Rough figures, taken from calculations and perturbed at random.

For a system consisting of a C atom occupying an O lattice site neighboring a F atom occupying an O lattice site in alpha-Al<sub>2</sub>O<sub>3</sub> (R-3c), the approximate PBE0 binding energy of the complex for (C<sub>O</sub>-F<sub>O</sub>)<sup>-3</sup> formed from C<sub>O</sub><sup>-2</sup> + F<sub>O</sub><sup>-1</sup> (energy released on pairing) is 1.4 eV.
Using approximate HSE06, we find that the binding energy of the complex for n-type limit, E<sub>F</sub> = E<sub>c</sub> (energy released on pairing) for Sb at a substitutional site neighboring Sb at a substitutional site in Ge-I is -0.4 eV.
We consider an arsenic–boron divacancy in zinc-blende BAs (remark: v_As–v_B(-1) can rearrange into a lower defect; v_As–v_B can rearrange into a lower defect; v_As(0) can rearrange into a lower defect), for which the approximate r²SCAN binding energy of the complex for (v<sub>As</sub>-v<sub>B</sub>)<sup>-1</sup> formed from v<sub>As</sub><sup>0</sup> + v<sub>B</sub><sup>-1</sup> (energy released on pairing) is 2.46 eV.
The approximate PBE0 functional places the binding energy of the complex for (Be<sub>Ga</sub>-N<sub>O</sub>)<sup>+2</sup> formed from Be<sub>Ga</sub><sup>0</sup> + N<sub>O</sub><sup>+2</sup> (energy released on pairing) for Be on Ga's site next to N on O's site in beta-Ga2O3 (C2/m) (remark: Be_Ga–N_O(+2) has rearranged away from the named sites; the host may rearrange around Be_Ga–N_O(+2)) at 1.54 eV.
For a C atom occupying an O lattice site neighboring a C atom occupying an O lattice site in monoclinic HfO<sub>2</sub> (remark: C_O–C_O(+8) may not be converged; the host may rearrange around C_O–C_O(+8); a level of C_O–C_O may be missing), the binding energy of the complex for (C<sub>O</sub>-C<sub>O</sub>)<sup>+8</sup> formed from C<sub>O</sub><sup>+4</sup> + C<sub>O</sub><sup>+4</sup> (energy released on pairing) at the approximate r²SCAN level of theory is about -1.8 eV.
Evaluating the binding energy of the complex for (v<sub>Al</sub>-v<sub>O</sub>)<sup>+3</sup> formed from v<sub>Al</sub><sup>+1</sup> + v<sub>O</sub><sup>+2</sup> (energy released on pairing) for an aluminum–oxygen divacancy in rhombohedral LaAlO<sub>3</sub> (remark: the host may rearrange around v_Al–v_O(+3); the host may rearrange around v_Al(+1)) with approximate PBE0 gives about 1.58 eV.
For the binding energy of the complex for (Sn<sub>Ga</sub>-v<sub>Ga</sub>)<sup>-1</sup> formed from Sn<sub>Ga</sub><sup>+1</sup> + v<sub>Ga</sub><sup>-2</sup> (energy released on pairing) of a Sn atom occupying a Ga lattice site neighboring a missing Ga atom in zinc-blende GaAs (remark: Sn_Ga–v_Ga can rearrange into a lower defect; v_Ga can rearrange into a lower defect), approximate r²SCAN yields 0.5 eV.
The binding energy of the complex for (Al<sub>Ga</sub>-N<sub>i</sub>)<sup>-1</sup> formed from Al<sub>Ga</sub><sup>0</sup> + N<sub>i</sub><sup>-1</sup> (energy released on pairing) for an Al atom occupying a Ga lattice site neighboring interstitial N in wurtzite GaN (P6<sub>3</sub>mc), according to approximate HSE06, is 0.21 eV.
The approximate HSE06 number for the binding energy of the complex for n-type limit, E<sub>F</sub> = E<sub>c</sub> (energy released on pairing) of a Be atom occupying an In lattice site neighboring a Sn atom occupying an In lattice site in ZB InP is 0.09 eV.
The table lists the approximate PBE0 binding energy of the complex for (As<sub>Ge</sub>-v<sub>O</sub>)<sup>+3</sup> formed from As<sub>Ge</sub><sup>+1</sup> + v<sub>O</sub><sup>+2</sup> (energy released on pairing) for As on Ge's site next to a vacancy of O in rutile GeO2 (P42/mnm) as about -0.6 eV.
Approximate HSE06 binding energy of the complex for (F<sub>O</sub>-N<sub>O</sub>)<sup>+2</sup> formed from F<sub>O</sub><sup>+1</sup> + N<sub>O</sub><sup>+1</sup> (energy released on pairing) for a F atom occupying an O lattice site neighboring a N atom occupying an O lattice site in c-In<sub>2</sub>O<sub>3</sub>: about 0.19 eV.
As for an Al atom occupying a Zr lattice site neighboring a C atom occupying an O lattice site in monoclinic ZrO<sub>2</sub> (P2<sub>1</sub>/c), the binding energy of the complex for (Al<sub>Zr</sub>-C<sub>O</sub>)<sup>+2</sup> formed from Al<sub>Zr</sub><sup>-1</sup> + C<sub>O</sub><sup>+3</sup> (energy released on pairing) with approximate HSE06 comes out at 2.96 eV.
The approximate HSE06 binding energy of the complex for (Mg<sub>Sc</sub>-v<sub>Sc</sub>)<sup>+2</sup> formed from Mg<sub>Sc</sub><sup>0</sup> + v<sub>Sc</sub><sup>+2</sup> (energy released on pairing) for Mg on Sc's site next to a vacancy of Sc in cubic Sc2O3 (Ia-3) (remark: Mg_Sc–v_Sc(+2) can rearrange into a lower defect; the host may rearrange around Mg_Sc–v_Sc(+2); the host may rearrange around v_Sc(+2); a lower state of v_Sc(+2) may be missing) is 1.1 eV.
For a N atom occupying an O lattice site neighboring H at an interstitial site in α-quartz GeO<sub>2</sub> (P3<sub>1</sub>21), approximate r²SCAN gives the binding energy of the complex for (N<sub>O</sub>-H<sub>i</sub>)<sup>0</sup> formed from N<sub>O</sub><sup>-1</sup> + H<sub>i</sub><sup>+1</sup> (energy released on pairing) as 2.85 eV.
The entry for a La atom occupying a Hf lattice site neighboring H at an interstitial site in ordered Hf<sub>0.5</sub>Zr<sub>0.5</sub>O<sub>2</sub> (Pc, ordered alloy structure) records the approximate r²SCAN binding energy of the complex for (La<sub>Hf</sub>-H<sub>i</sub>)<sup>0</sup> formed from La<sub>Hf</sub><sup>-1</sup> + H<sub>i</sub><sup>+1</sup> (energy released on pairing) as 0.44 eV.
Question: For a Ca atom occupying an Al lattice site neighboring a Ca atom occupying an Al lattice site in wurtzite AlN (P6<sub>3</sub>mc), what is the binding energy of the complex for (Ca<sub>Al</sub>-Ca<sub>Al</sub>)<sup>0</sup> formed from Ca<sub>Al</sub><sup>0</sup> + Ca<sub>Al</sub><sup>0</sup> (energy released on pairing) in approximate PBE0? Answer: 0.04 eV.
If approximate HSE06 is used for an Y atom occupying an Al lattice site neighboring a missing Al atom in corundum (Al<sub>2</sub>O<sub>3</sub>) (remark: the host may rearrange around Y_Al–v_Al(+3); Y_Al–v_Al can rearrange into a lower defect; v_Al(+2) can rearrange into a lower defect; the host may rearrange around v_Al(+2); v_Al can rearrange into a lower defect), the resulting binding energy of the complex for (Y<sub>Al</sub>-v<sub>Al</sub>)<sup>+3</sup> formed from Y<sub>Al</sub><sup>+1</sup> + v<sub>Al</sub><sup>+2</sup> (energy released on pairing) is 0.77 eV.
